# Output of a DFT surrogate for real and hypothetical materials

Calculations on an Al₀.₈₇₅In₀.₁₂₅P/Ga₀.₄₃₇₅Al₀.₅₆₂₅As heterostructure grown on In₀.₁₈₇₅Al₀.₁₂₅Ga₀.₆₈₇₅As(110) with ML-HSE06 + SOC (remark: this method failed a lab check) yield a valence band discontinuity ΔE_v (positive if higher in In₀.₁₂₅Al₀.₈₇₅P) of -0.52 eV.
With ML-HSE06 + SOC, we obtain for an AlP₀.₅₆₂₅As₀.₄₃₇₅/Ga₀.₈₇₅In₀.₁₂₅As heterostructure grown on GaAs(001) (remark: this method failed a lab check) a valence band discontinuity ΔE_v (positive if higher in AlAs₀.₄₃₇₅P₀.₅₆₂₅) of -0.82 eV.
Calculations on a CdTe₀.₇₅S₀.₂₅/Mg₀.₃₁₂₅Hg₀.₆₈₇₅Te heterostructure grown on MgTe(110) with ML-HSE06 + SOC (remark: this method failed a lab check) yield a valence band discontinuity ΔE_v (positive if higher in CdS₀.₂₅Te₀.₇₅) of -0.30 eV.
Calculations on In0.4375Al0.5625As/In0.5Ga0.5As0.1875P0.8125 on GaAs(001) with ML-HSE06 + SOC (remark: this method failed a lab check) yield a valence band discontinuity ΔE_v (positive if higher in In₀.₄₃₇₅Al₀.₅₆₂₅As) of 0.18 eV.